Calculated results with some random noise added

Interstitial bromine (Brᵢ) diffusion in zinc-blende gallium(III) phosphide (q=-1) was studied in approximate r2SCAN meta-GGA (remark: The lowest form's or the saddle's largest moves, in the smaller cell and then in HSE06, add up to over 0.8 Å, so HSE06's value is less sure), where its E_mig for 3D diffusion equals 0.69 eV. Within approximate HSE06 hybrid DFT, Ba on Hf's site next to N on O's site in monoclinic HfO2 [P21/c] (remark: the host may rearrange around Ba_Hf–N_O(+3); the host may rearrange around Ba_Hf(0); the host may rearrange around N_O(+3)) is found to have a binding energy E_b for Ba(Hf)⁰ + N(O)⁺³ → (Ba(Hf)-N(O))⁺³ (positive means attraction) of 2.89 eV. Interstitial copper (Cuᵢ) diffusion in β-gallium(III) oxide (q=+2, unpaired electrons: 1) was studied in approximate HSE06 hybrid DFT, where its [0 1 0] migration barrier equals 0.3 eV. Within approximate HSE06 hybrid DFT, a lithium–zinc defect pair (Li(Ga)–Zn(Ga)) in wurtzite gallium(III) nitride (remark: the host may rearrange around Li_Ga–Zn_Ga(0)) is found to have a binding energy E_b for neutral defects (positive means attraction) of 0.24 eV. Within approximate HSE06 hybrid DFT, a tellurium–oxygen defect pair (Te(Si)–Oᵢ) in diamond cubic silicon is found to have a (+2/+1) charge transition level below the CBM of 0.53 eV. Within approximate HSE06 hybrid DFT, C on N's site next to Ti on Al's site in wurtzite AlN [P63mc] is found to have a binding energy E_b for neutral defects (positive means attraction) of 3.58 eV. Within approximate HSE06 hybrid DFT, an aluminum–carbon defect pair (Al(Si)–Cᵢ) in 4H-silicon carbide is found to have a binding energy E_b for Al(Si)⁻¹ + Cᵢ⁺¹ → (Al(Si)-Cᵢ)⁰ (positive means attraction) of 0.77 eV. C on N's site next to Si on N's site in beta-Si3N4 [P63/m] was studied in approximate HSE06 hybrid DFT (remark: the host may rearrange around C_N–Si_N(+4); C_N–Si_N(+4) may not be converged), where its binding energy E_b for C(N)⁺¹ + Si(N)⁺² + h⁺ → (C(N)-Si(N))⁺⁴ (positive means attraction) equals 0.87 eV. Within approximate HSE06 hybrid DFT, a carbon–chlorine defect pair (C(O)–Cl(O)) in monoclinic zirconium dioxide [P2₁/c, monoclinic] (remark: a level of C_O–Cl_O may be missing) is found to have a (+4/+3) charge transition level above the VBM of 2.81 eV. Within approximate r2SCAN meta-GGA, aluminum-vacancy-assisted migration of aluminum-site tin in fcc aluminum is found to have an E_mig for 3D diffusion of 0.95 eV. Within approximate HSE06 hybrid DFT, a fluorine–fluorine defect pair (F(O)–F(O)) in magnesia [Fm-3m, cubic] is found to have a binding energy E_b for neutral defects (positive means attraction) of 0.9 eV. Within approximate HSE06 hybrid DFT, a vacancy–fluorine defect pair (Va(Ge)–Fᵢ) in zinc-blende Si₀.₅Ge₀.₅ (an ordered alloy) (remark: v_Ge–F_i can rearrange into a lower defect; v_Ge(-1) can rearrange into a lower defect; F_i can rearrange into a lower defect) is found to have a binding energy E_b for Fermi level in the middle of the gap (positive means attraction) of 3.12 eV. A zinc–vacancy defect pair (Zn(Cu)–Va(O)) in copper(I) oxide [Pn-3m, cubic] was studied in approximate HSE06 hybrid DFT, where its binding energy E_b for Fermi level at the conduction band minimum (positive means attraction) equals 0.44 eV. Aluminum-vacancy-assisted migration of aluminum-site silicon in corundum aluminum oxide (q=-2) was studied in approximate r2SCAN meta-GGA, where its migration energy barrier E_m parallel to the (0 0 1) plane equals 2.34 eV. A boron–germanium defect pair (B(Si)–Ge(Si)) in alpha-quartz silicon dioxide was studied in approximate HSE06 hybrid DFT, where its binding energy E_b for neutral defects (positive means attraction) equals 0.69 eV. Interstitial silicon (Siᵢ) diffusion in zinc-blende gallium(III) arsenide (q=0) was studied in approximate r2SCAN meta-GGA, where its E_mig for 3D diffusion equals 0.37 eV. S migration by the interstitial mechanism in HfZrO4 [Pc] (ordered ferroelectric, charge +2) was studied in approximate r2SCAN meta-GGA, where its [1 0 0] migration barrier equals 1.24 eV. Within approximate r2SCAN meta-GGA, nickel-vacancy-assisted migration of nickel-site rhenium in fluorite-type nickel disilicide (remark: The final single points moved r2SCAN's barrier by +0.30 eV, so it depends on the k-points, or on which electronic state a run finds; In r2SCAN the search met a form with two or more host atoms on other elements' sites, 2.6 eV under the path's top; The r2SCAN search in 96 sites also met a path whose top is at only about 2.8 eV) is found to have an E_mig for 3D diffusion of 4.29 eV. A gallium–zinc defect pair (Ga(Zn)–Zn(Ga)) in IGZO [P2/m, monoclinic] (an ordered alloy) was studied in approximate HSE06 hybrid DFT, where its binding energy E_b for neutral defects (positive means attraction) equals 2.75 eV. In on Sn's site next to Sb on Sn's site in rutile SnO2 [P42/mnm] was studied in approximate HSE06 hybrid DFT, where its (+1/0) charge transition level above the VBM equals -0.08 eV. A gallium–molybdenum defect pair (Ga(In)–Mo(In)) in c-indium(III) oxide was studied in approximate HSE06 hybrid DFT, where its (+2/+1) charge transition level below the CBM equals 0.35 eV. Cu migration by the interstitial mechanism in BN [P63/mmc] (hexagonal, charge +1) was studied in approximate r2SCAN meta-GGA (remark: The lowest form's or the saddle's largest moves, in the smaller cell and then in HSE06, add up to over 0.8 Å, so HSE06's value is less sure), where its migration energy barrier E_m parallel to the (0 0 1) plane equals 0.59 eV. Within approximate HSE06 hybrid DFT, an aluminum–nitrogen defect pair (Al(La)–N(O)) in A-lanthana is found to have a binding energy E_b for neutral defects (positive means attraction) of 0.22 eV. Within approximate HSE06 hybrid DFT, a hafnium–strontium defect pair (Hf(Al)–Sr(La)) in rhombohedral LAO [R-3c, rhombohedral] is found to have a binding energy E_b for neutral defects (positive means attraction) of 5.22 eV.